LaPt2AuP (Imm2); ML-DFT-HSE06; estimated band gap: 0.0 eV
BiLa2O2 (Cmme, #67), (112) facet; ML-DFT-r2SCAN; adsorption energy of S by r2SCAN: -1.5 eV
crystalline Ta3WC4/a-HfO2; ML-DFT-r2SCAN (remark: a learned potential made the glass; this method failed a lab check); effective work function: 4.0 eV
MoW3V2O17 (P-1, #2); ML-DFT-r2SCAN; electronic permittivity: 5.8
AuMnO2 (P-1, #2); ML-DFT-r2SCAN; mean electron mass: 0.8 electron masses
ordered Mg0.5Cd0.5Te (I-42d, #122), substitutional Al on the Mg site; an ML model of the study of a defect (r2SCAN+rVV10, against HSE06's band edges, with one trapped carrier's self-interaction removed) (remark: further charges may be stable); defect's formation energy in mid-gap, under the growth that favours it: 0.0 eV
CdZnBeMgS4 (I4/mmm, #139), at 300 K; ML-r2SCAN+rVV10; isotopically pure lattice thermal conductivity: 6 W/(m K)
melt-quenched amorphous zinc silicon scandium oxide (Si/(Zn+Si+Sc) = 0.35, Sc/(Zn+Si+Sc) = 0.3); ML-r2SCAN+rVV10 (remark: a learned potential made the glass); density: 3.7 g/cm³
amorphous Ge38Sb13Se49; ML-r2SCAN+D3 (remark: a learned potential made the glass); formation energy: -0.1 eV/atom
CrLaGe3 (P6_3/mmc, #194), (10-11) facet; ML-r2SCAN+rVV10; surface energy: 1.2 J/m²
IrNiSr2O6 (Fm-3m, #225); ML-r2SCAN+U and HSE06; static permittivity: 19
CdCl2(0001) (R-3m) covered by AlF3(10-11) (R-3c); ML-r2SCAN+rVV10 with HSE06 band edges; valence offset (film less substrate): -4.5 eV
Lu2GdAs3O9 (P4/mbm, #127); ML-DFT-HSE06; estimated band gap: 4.1 eV
HoPtSb (F-43m); ML-r2SCAN+rVV10; hole mass: 0.22 m_e
Pt2IrIn (P4/mmm, #123), (112) facet; ML-DFT-r2SCAN; adsorption energy of O by r2SCAN: 0.6 eV
InPt2Th (P6_3/mmc, #194); ML-DFT-r2SCAN; shear modulus: 42 GPa
amorphous Mg oxynitride with 67% N; ML-DFT-r2SCAN (remark: a learned potential made the glass); static dielectric constant: 12
bilayer BiS2; ML-r2SCAN+rVV10 (remark: this method failed a lab check); work of separation: 0.37 J/m²
junction between La0.5Bi0.5Sc0.5In0.5O3 and SrSnO3, strained to SrSnO3 (001); an ML model of a dielectric-dependent hybrid + spin-orbit coupling (remark: this method failed a lab check); electron barrier from the first layer into the second: -1.1 eV
amorphous Au71Zr15Al14 oxide; ML-r2SCAN+rVV10 (remark: a learned potential made the glass); formation energy: -1.6 eV/atom
Pb3Sn7O20 (Cmmm), temperature: 300; ML-DFT-r2SCAN; mean lattice thermal conductivity with one isotope of each element at 300 K by the Boltzmann equation in r2SCAN: 18 W/(m K)
In6Se7 (P2_1/m, #11), substitutional F on the Se site, in the growth that favours it most; ML-r2SCAN+rVV10 with HSE06 band edges (remark: further charges may be stable); formation energy with Fermi level in mid gap: 0.7 eV
Zr(0001) on LiCl(001) (rock salt structure); ML-r2SCAN+rVV10 (remark: this method failed a lab check); work of separation: 0.5 J/m²
amorphous Si67Al33 oxynitride with 13% N; ML-DFT-r2SCAN (remark: a learned potential made the glass); static dielectric constant: 5.6
C2H9ClFeP3O3Te (P-1, #2); ML-r2SCAN+rVV10; hole mass: 6 m_e
NiAl on AlAs(001); ML-DFT-r2SCAN; interface energy: 1.4 J/m²
Sn2Zn2Tb (I4/mmm, #139), (103) facet; ML-DFT-r2SCAN; work function: 4.1 eV
Sc10Cu4Tl5S20 (P-1, #2), (01-1) facet; ML-r2SCAN+rVV10; work function: 5.2 eV
half-Heusler NiTmSb, temperature: 300; ML-DFT-r2SCAN; mean lattice thermal conductivity with one isotope of each element at 300 K by the Boltzmann equation in r2SCAN: 12 W/(m K)
Zr2Ni contact to β-Ga2O3(100); ML-r2SCAN with HSE06 band edges (remark: this method failed a lab check); electron barrier: 0.1 eV
melt-quenched amorphous silicon tantalum oxide (Si0.8Ta0.2O2.1); ML-DFT-r2SCAN (remark: a learned potential made the glass); static dielectric constant: 5.4
Sr25Po3Te2S20 (I4/m, #87); ML-r2SCAN+rVV10; mean electron mass: 0.4 electron masses